Machine-learning estimates, not calculations

divanadium carbide (111) (Pbcn)/bismuth trifluoride (010) (Pnma) interface / surrogate r²SCAN+rVV10 (remark: this method failed a lab check: work of separation) / interfacial work of separation 1.78 J/m²
dizirconium silicide (211) (I4/mcm)/Hf₅Si₃(101̄1) (P6₃/mcm) interface / surrogate r²SCAN+rVV10 / interfacial work of separation 3.19 J/m²
cobalt distannide (110) (I4/mcm)/Ru₇B₃(112̄0) (P6₃mc) interface / surrogate r²SCAN+rVV10 / interfacial work of separation 3.39 J/m²
barium aluminate (0001) (P6₃22)/silver cobalt oxide (0001) (P6₃/mmc) interface / surrogate r²SCAN+rVV10 / interfacial work of separation 1.27 J/m²
iron rhodium (110) (Pm3̄m)/Sc₅Ge₃(101̄0) (P6₃/mcm) interface / surrogate r²SCAN+rVV10 / interfacial work of separation 3.2 J/m²
niobium phosphide (001) (I4₁md)/polonium(100) (Pm3̄m) interface / surrogate r²SCAN+rVV10 / interfacial work of separation 2.77 J/m²
Ti₃AlN(111) (Pm3̄m)/Ni₃Sn₄(001) (C2/m) interface / surrogate r²SCAN+rVV10 / interfacial work of separation 3.07 J/m²
trititanium aluminide (101̄0) (P6₃/mmc)/lead chloride (001) (Pnma) interface / surrogate r²SCAN+rVV10 (remark: this method failed a lab check: work of separation) / interfacial work of separation 1.76 J/m²
Ti₂GaC(0001) (P6₃/mmc)/HZO(001) (P1̄) [baddeleyite (001)] interface / surrogate r²SCAN+rVV10 (remark: this method failed a lab check: work of separation) / interfacial work of separation 3.19 J/m²
iridium monosilicide (011) (Pnma)/lead chlorofluoride (001) (P4/nmm) interface / surrogate r²SCAN+rVV10 (remark: this method failed a lab check: work of separation) / interfacial work of separation 0.41 J/m²
Sr₂Nb₅O₉(001) (P4/mmm)/Ta₄N₅(001) (I4/m) interface / surrogate r²SCAN+rVV10 / interfacial work of separation 3.27 J/m²
AuSn(0001) (P6₃/mmc)/tantalum hemicarbide (0001) (P3̄m1) interface / surrogate r²SCAN+rVV10 / interfacial work of separation 3.48 J/m²
Ti₆O(0001) (P3̄1c)/dimolybdenum nitride (100) (I4₁/amd) interface / surrogate r²SCAN+rVV10 / interfacial work of separation 4.74 J/m²
titanium(0001) (P6₃/mmc)/praseodymium oxysulfide (0001) (P3̄m1) interface / surrogate r²SCAN+rVV10 (remark: this method failed a lab check: work of separation) / interfacial work of separation 2.15 J/m²
Fm-3m Au(111) on Pm-3m VTc(110) / surrogate r²SCAN+rVV10 / interfacial work of separation 3.51 J/m²
R3c BiFeO3(11-20) on F-43m LuNiSb(110) / surrogate r²SCAN+rVV10 / interfacial work of separation 2.31 J/m²